Estimates, from a fitted model

# ML-estimated Debye temperature [kelvin]; ML-estimated compression modulus [GPa]; ML-estimated mean atomic volume [Å³/atom]; ML-estimated shear modulus [GPa]
Pd3PrSe4: 230 94 21 29.1
Te6Ir7Sn16: 240 106 24 50
Pr2PbF5: 250 67 17.4 27.4
ordered AlP0.5Sb0.5 [#122]: 370 74 24 38.9
Ce0.1La0.9In3 [#221]: 190 57 27 28.6
Ga4TlLu: 210 70 20 28.7
Tb0.3Sn3.7Ir: 250 99 23 46.0
CdSiN2: 560 185 11.8 92
BiScTe3: 180 36.0 31 21.1
Sn3Hf: 220 84 23 33.4
SnGeTe3: 150 28.3 31 12.0
Cu6Yb: 300 110 14.2 41.9
MgErSb: 270 59 25 38.8
SnAgTb [#186]: 270 71 24 43.0
Al6Pr3F5: 390 80 17.4 45.1
Pt3Zn2Se: 230 153 16.1 46.1
Co2AlCe2: 230 77 19.3 29.3
CuErPbSe3: 190 48.0 24 24.8
AgRhSi: 330 156 14.6 63
VB2Ir2: 310 284 10.7 106
Cd2Ge: 230 59 23 25.9
CoV3S6: 390 83 15.9 46.8
Re7P3: 400 316 13.7 149
Zr3GeC2: 560 177 15.0 116
TeNiGeRu: 250 106 16.6 44.3
Ba0.82Sr0.18Pb3: 130 34.3 33 16.5
Ni6Ca2P5: 420 134 13.9 69
CuErGe: 340 97 18.3 59
Cu3Zr4CaN4O22: 390 66 12.6 30.2
BaGeP2: 270 50 26 24.6
Bi2Rh2.695I0.805S2: 200 87 21 34.0
PrGe3Mo: 270 104 19.0 60